Surrogate-model predictions

1. sphalerite ZnSe, Be-vacancy pair (BeZn–VSe): ML-HSE06 hybrid DFT (remark: shallow levels aren't counted) (0/+2) transition level above the valence band 1.46 eV